{"compound": "P3̄m1 BaMg₂Bi₂(101̄1)/Pmmn CrSBr(001) junction, fit 2", "method": "ML-r²SCAN+rVV10 with HSE06 band edges", "valence offset (film less substrate) [eV]": 1.94}
{"compound": "P42/nmc ZrO2(101) on Pnma GeS(100)", "method": "ML-r²SCAN+rVV10 with HSE06 band edges", "valence offset (film less substrate) [eV]": -3.28}
{"compound": "Fm-3m CaSe(100) on P2/c InTaO4(110)", "method": "ML-r²SCAN+rVV10 with HSE06 band edges", "valence offset (film less substrate) [eV]": 2.70}
{"compound": "Fm-3m NaI(100) on R-3m GaGeTe(0001)", "method": "ML-r²SCAN+rVV10 with HSE06 band edges", "valence offset (film less substrate) [eV]": -1.45}
{"compound": "F-43m TiCoSb(110) on I-42d CuGaSe2(110)", "method": "ML-r²SCAN+rVV10 with HSE06 band edges", "valence offset (film less substrate) [eV]": 0.18}
{"compound": "Cmcm InVO₄(010)/P4₂/mnm SnO₂(101) junction", "method": "ML-r²SCAN+rVV10 with HSE06 band edges", "valence offset (film less substrate) [eV]": -0.46}
{"compound": "I-42m Cu2ZnGeS4(110) on R-3m CdCl2(0001)", "method": "ML-r²SCAN+rVV10 with HSE06 band edges", "valence offset (film less substrate) [eV]": 2.93}
{"compound": "Fm-3m RbBr(100) on F-43m BeTe(110)", "method": "ML-r²SCAN+rVV10 with HSE06 band edges", "valence offset (film less substrate) [eV]": -1.77}
{"compound": "R3̄m TlBiS₂(011̄2)/P4₂/mnm ZnF₂(101) junction", "method": "ML-r²SCAN+rVV10 with HSE06 band edges", "valence offset (film less substrate) [eV]": 3.94}
{"compound": "P-4m2 InGaP2(001) [zincblende (100)] on R-3m AgInO2(01-12)", "method": "ML-r²SCAN+rVV10 with HSE06 band edges", "valence offset (film less substrate) [eV]": 1.17}
{"compound": "Pnma Na₂S₅(011)/F4̄3m SiC(110) junction", "method": "ML-r²SCAN+rVV10 with HSE06 band edges", "valence offset (film less substrate) [eV]": 0.54}
{"compound": "F4̄3m BeSe(100)/P4/nmm BaHBr(001) junction", "method": "ML-r²SCAN+rVV10 with HSE06 band edges", "valence offset (film less substrate) [eV]": 0.86}
{"compound": "F4̄3m ZnS(110)/P4̄m2 Ga₂AsP(100) [zincblende (110)] junction", "method": "ML-r²SCAN+rVV10 with HSE06 band edges", "valence offset (film less substrate) [eV]": -1.36}
{"compound": "P3̄m1 MgBr₂(0001)/I4̄2d ZnGeP₂(110) junction", "method": "ML-r²SCAN+rVV10 with HSE06 band edges", "valence offset (film less substrate) [eV]": -2.33}
{"compound": "I23 Bi12GeO20(110) on P6222 CrSi2(10-10)", "method": "ML-r²SCAN+rVV10 with HSE06 band edges", "valence offset (film less substrate) [eV]": -2.21}
{"compound": "Fm3̄m Li₂Se(110)/Fm3̄m CrN(100) junction", "method": "ML-r²SCAN+rVV10 with HSE06 band edges", "valence offset (film less substrate) [eV]": -0.88}